Predictions of a model fitted to DFT for known or invented materials (not calculations):

Calculations on the AlGaSb (Al content 87.5%)/MgSSe (Se content 56.25%) heterojunction, coherently strained to (001)-oriented In₀.₅Al₀.₅As₀.₇₅Sb₀.₂₅ with ML-HSE06 + spin-orbit coupling (remark: this method failed a lab check) yield a conduction band discontinuity ΔEc (positive if higher in MgS₀.₄₃₇₅Se₀.₅₆₂₅) of -0.19 eV.
Calculations on In0.0625Al0.6875Ga0.25As0.75Sb0.25/In0.3125Al0.6875As on CdS0.125Se0.875(001) with ML-HSE06 + spin-orbit coupling (remark: this method failed a lab check) yield a conduction band discontinuity ΔEc (positive if higher in In₀.₃₁₂₅Al₀.₆₈₇₅As) of -0.08 eV.
Calculations on GaSb/AlAs0.5625Sb0.4375 on In0.8125Ga0.1875As(001) with ML-HSE06 + spin-orbit coupling (remark: this method failed a lab check) yield a conduction band discontinuity ΔEc (positive if higher in AlAs₀.₅₆₂₅Sb₀.₄₃₇₅) of -0.04 eV.
Calculations on the In₀.₈₁₂₅Ga₀.₁₈₇₅As₀.₃₁₂₅P₀.₆₈₇₅/InAlAs (In content 12.5%) heterojunction, coherently strained to (001)-oriented ZnSe with ML-HSE06 + spin-orbit coupling (remark: this method failed a lab check) yield a conduction band discontinuity ΔEc (positive if higher in In₀.₁₂₅Al₀.₈₇₅As) of 0.42 eV.
With ML-HSE06 + spin-orbit coupling, we obtain for the InAlAs (In content 68.75%)/ZnCdS (Zn content 12.5%) heterojunction, coherently strained to (001)-oriented GaAs₀.₅Sb₀.₅ (remark: this method failed a lab check) a conduction band discontinuity ΔEc (positive if higher in Zn₀.₁₂₅Cd₀.₈₇₅S) of -0.17 eV.
With ML-HSE06 + spin-orbit coupling, we obtain for In0.1875Ga0.8125N/GaN on AlN(0001) (remark: this method failed a lab check) a conduction band discontinuity ΔEc (positive if higher in GaN) of 0.60 eV.
With ML-HSE06 + spin-orbit coupling, we obtain for In0.1875Al0.625Ga0.1875N/Al0.875Ga0.125N on AlN(10−10) (remark: this method failed a lab check) a conduction band discontinuity ΔEc (positive if higher in Al₀.₈₇₅Ga₀.₁₂₅N) of 1.03 eV.
Calculations on the InGaP (In content 43.75%)/GaP heterojunction, coherently strained to (110)-oriented Ge with ML-HSE06 + spin-orbit coupling (remark: this method failed a lab check) yield a conduction band discontinuity ΔEc (positive if higher in GaP) of -0.06 eV.
Calculations on In0.3125Ga0.6875Sb/In0.25Al0.75P0.4375Sb0.5625 on GaSb(110) with ML-HSE06 + spin-orbit coupling (remark: this method failed a lab check) yield a conduction band discontinuity ΔEc (positive if higher in In₀.₂₅Al₀.₇₅P₀.₄₃₇₅Sb₀.₅₆₂₅) of 0.24 eV.
With ML-HSE06 + spin-orbit coupling, we obtain for In0.375Ga0.625P/Hg0.1875Cd0.0625Mg0.75Se on Zn0.875Cd0.125Se(001) (remark: this method failed a lab check) a conduction band discontinuity ΔEc (positive if higher in Hg₀.₁₈₇₅Cd₀.₀₆₂₅Mg₀.₇₅Se) of -0.31 eV.
With ML-HSE06 + spin-orbit coupling, we obtain for the Al₀.₈₁₂₅Ga₀.₁₈₇₅As₀.₇₅Sb₀.₂₅/AlAsP (P content 75%) heterojunction, coherently strained to (001)-oriented GaAs (remark: this method failed a lab check) a conduction band discontinuity ΔEc (positive if higher in AlAs₀.₂₅P₀.₇₅) of -0.39 eV.
With ML-HSE06 + spin-orbit coupling, we obtain for the ZnCdTe (Zn content 6.25%)/Hg₀.₃₇₅Mg₀.₆₂₅S₀.₀₆₂₅Te₀.₉₃₇₅ heterojunction, coherently strained to (110)-oriented InSb (remark: this method failed a lab check) a conduction band discontinuity ΔEc (positive if higher in Hg₀.₃₇₅Mg₀.₆₂₅S₀.₀₆₂₅Te₀.₉₃₇₅) of -0.10 eV.
With ML-HSE06 + spin-orbit coupling, we obtain for the AlGaAs (Al content 81.25%)/Si₀.₂₈₁₂₅Ge₀.₅₉₃₇₅Sn₀.₁₂₅ heterojunction, coherently strained to (110)-oriented In₀.₂₅Al₀.₇₅As (remark: this method failed a lab check) a conduction band discontinuity ΔEc (positive if higher in Si₀.₂₈₁₂₅Ge₀.₅₉₃₇₅Sn₀.₁₂₅) of -0.31 eV.
Calculations on the SiGe (Ge content 53.125%)/SiGe (Ge content 50%) heterojunction, coherently strained to (001)-oriented GaAs₀.₁₈₇₅P₀.₈₁₂₅ with ML-HSE06 + spin-orbit coupling (remark: this method failed a lab check) yield a conduction band discontinuity ΔEc (positive if higher in Si₀.₅Ge₀.₅) of -0.04 eV.
Calculations on the Al₀.₀₆₂₅Ga₀.₉₃₇₅As₀.₁₈₇₅Sb₀.₈₁₂₅/MgSSe (Se content 6.25%) heterojunction, coherently strained to (001)-oriented GaAs with ML-HSE06 + spin-orbit coupling (remark: this method failed a lab check) yield a conduction band discontinuity ΔEc (positive if higher in MgS₀.₉₃₇₅Se₀.₀₆₂₅) of 0.33 eV.
With ML-HSE06 + spin-orbit coupling, we obtain for the InGaAs (In content 62.5%)/In₀.₅Al₀.₅As₀.₇₅P₀.₂₅ heterojunction, coherently strained to (001)-oriented InAs (remark: this method failed a lab check) a conduction band discontinuity ΔEc (positive if higher in In₀.₅Al₀.₅As₀.₇₅P₀.₂₅) of 0.70 eV.
With ML-HSE06 + spin-orbit coupling, we obtain for In0.25Al0.625Ga0.125Sb/Al0.25Ga0.75N on ZnO(0001) (remark: this method failed a lab check) a conduction band discontinuity ΔEc (positive if higher in Al₀.₂₅Ga₀.₇₅N) of 0.25 eV.
With ML-HSE06 + spin-orbit coupling, we obtain for the GaAsP (P content 6.25%)/AlGaAs (Al content 56.25%) heterojunction, coherently strained to (110)-oriented Al₀.₅₆₂₅Ga₀.₄₃₇₅As (remark: this method failed a lab check) a conduction band discontinuity ΔEc (positive if higher in Al₀.₅₆₂₅Ga₀.₄₃₇₅As) of 0.34 eV.
Calculations on the Si/Si₀.₈₄₃₇₅Ge₀.₁₂₅Sn₀.₀₃₁₂₅ heterojunction, coherently strained to (001)-oriented Si with ML-HSE06 + spin-orbit coupling (remark: this method failed a lab check) yield a conduction band discontinuity ΔEc (positive if higher in Si₀.₈₄₃₇₅Ge₀.₁₂₅Sn₀.₀₃₁₂₅) of 0.02 eV.
With ML-HSE06 + spin-orbit coupling, we obtain for the In₀.₆₈₇₅Ga₀.₃₁₂₅As₀.₇₅P₀.₂₅/GeSn (Sn content 12.5%) heterojunction, coherently strained to (110)-oriented InP (remark: this method failed a lab check) a conduction band discontinuity ΔEc (positive if higher in Ge₀.₈₇₅Sn₀.₁₂₅) of -0.08 eV.
With ML-HSE06 + spin-orbit coupling, we obtain for the GaAsSb (Sb content 68.75%)/InGaAs (In content 75%) heterojunction, coherently strained to (001)-oriented GaSb (remark: this method failed a lab check) a conduction band discontinuity ΔEc (positive if higher in In₀.₇₅Ga₀.₂₅As) of -0.52 eV.
With ML-HSE06 + spin-orbit coupling, we obtain for the InAlSb (In content 18.75%)/InPSb (Sb content 62.5%) heterojunction, coherently strained to (001)-oriented GaAs₀.₃₇₅Sb₀.₆₂₅ (remark: this method failed a lab check) a conduction band discontinuity ΔEc (positive if higher in InP₀.₃₇₅Sb₀.₆₂₅) of -0.58 eV.
Calculations on the GaAsSb (Sb content 81.25%)/In₀.₁₈₇₅Al₀.₈₁₂₅As₀.₇₅Sb₀.₂₅ heterojunction, coherently strained to (110)-oriented AlSb with ML-HSE06 + spin-orbit coupling (remark: this method failed a lab check) yield a conduction band discontinuity ΔEc (positive if higher in In₀.₁₈₇₅Al₀.₈₁₂₅As₀.₇₅Sb₀.₂₅) of 0.28 eV.
Calculations on Al0.75Ga0.25P/In0.4375Al0.5625As0.4375P0.5625 on GaAs0.9375P0.0625(001) with ML-HSE06 + spin-orbit coupling (remark: this method failed a lab check) yield a conduction band discontinuity ΔEc (positive if higher in In₀.₄₃₇₅Al₀.₅₆₂₅As₀.₄₃₇₅P₀.₅₆₂₅) of 0.37 eV.